Estimates, from a fitted model

Right, the ML-estimated polycrystalline bulk modulus of VNO is 192 GPa.